Output of a DFT surrogate for known or invented materials.

Within ML-r2SCAN meta-GGA, BaAgScSe2Te (space group #63) is found to have a predicted hydrostatic deformation potential of the gap (dE_g/dlnV) of 0.54 eV.
Within ML-r2SCAN and r2SCAN+rVV10, Rb2Na2InCuAsP (space group #59) is found to have a birefringence of 0.799.
the Fe3Al2Si4(010) (Cmcm)/praseodymium(0001) (P63/mmc) interface was studied in ML-r2SCAN+rVV10, where its V_CPD equals 1.25 eV.
Within ML-r2SCAN+rVV10 shifted to the HSE06 gap, Pb2Sc2O2S3 (space group P21/m) is found to have a refractive index along the c axis at 589 nm of 2.82.